All values below are estimates from a machine-learned model of what the named method would give, not calculations or measurements. Some random noise has been added.

Checked the ML-r2SCAN+rVV10 relaxed work of separation (impurity left on the energetically preferred surface) for Sn(100) on Nb-ended 211 MAX-type Nb2AlC(0001) with Si impurities at 5.0e14 cm⁻² trapped beneath the film (remark: this method has passed no lab check, and failed one on pairs that react) and got about 2.1 J/m².
The entry for the vacancy-centred MgSiV cluster in Ge (Fd-3m) records the ML-HSE06 full dissociation energy (cost of separating the cluster into a vacancy and individual dopants, all neutral) as 2.01 eV.
Checked the ML-r2SCAN dopant segregation energy for substitutional Ge sitting between the TiNi2Ga film and the Si(111) surface (remark: an idealized interface) and got 0.01 eV.
[ML-r2SCAN] The interfacial work of separation for an interface holding N at a dose of 1.2e15 cm^-2 between Rh(111) and LiNbO3(11-20) (lithium niobate structure) (remark: not checked against measurements) is 0.1 J/m2.
The value we adopt for the ML-HSE06 neutral complex binding energy of the B_i defect immediately neighbouring Ru at an interstitial site in Si (Fd-3m) is 1.72 eV.
If you need the interfacial work of separation (both surfaces relaxed, impurity retained by the one that binds it more strongly) for Rh(111)/rock salt-type MgO(110) with Al at an areal density of 2.4 nm^-2 between film and substrate (remark: this method failed a lab check: a work of adhesion's change between two substrates), ML-r2SCAN+rVV10 gives 2.69 J/m2.
If ML-r2SCAN is used for interstitial Sc sitting between the alpha-FeSi2 (tetragonal) film and the Si(001) surface (remark: an idealized interface), the resulting energy of segregation (dopant at the optimal interface site minus dopant in the semiconductor) is about -2.92 eV.
Note that the ML-HSE06 total binding energy (energy released on assembling the neutral cluster from isolated neutral defects) for a vacancy decorated with one Bi and two Se on adjacent substitutional sites in Si is 7.2 eV.
Using ML-r2SCAN, we find that the bulk-to-interface segregation energy for Cl at an interstitial site at an interface site in the amorphous Sc0.9Hf0.1O1.55/Si(001) stack (remark: an idealized interface; a learned potential made the glass) is about -6.84 eV.
Turning to zinc-blende ZnTe containing Pt on the Zn sublattice and Ti substituting for Zn as nearest neighbours, the ML-HSE06 pair binding strength (energy by which the neutral pair lies below its separate neutral constituents) amounts to 1.7 eV.
For reference, the ML-r2SCAN interface segregation energy (lowest-energy interface site minus semiconductor bulk site) for Nb3Ge on Si(111) with one N atom in an interstitial position at the interface (remark: an idealized interface) is -3.4 eV.
The ML-HSE06 functional places the neutral-pair binding energy for one Fe atom in an interstitial position with one Co atom in place of a host Ge atom as its nearest neighbour in Ge (Fd-3m) at 1.57 eV.
The short answer is that the ML-r2SCAN best-site segregation energy for one Zn atom in an interstitial position at the GdSi/Ge(001) interface (remark: an idealized interface) is -2.52 eV.
Based on ML-HSE06, the neutral-pair binding energy for the nearest-neighbour pair of a single Sb atom replacing C and an interstitial Au atom in 4H-SiC is estimated at 2.0 eV.
The ML-r2SCAN+rVV10 data give the separation energy per unit area (after relaxation, impurity kept on the side that minimizes the energy) for a layer of Au(111) on a substrate of BaWO4(001) (scheelite structure) with 9.5e14 C atoms per square centimetre sandwiched between them (remark: this method failed a lab check: a work of adhesion's change between two substrates) as 0.56 J/m2.
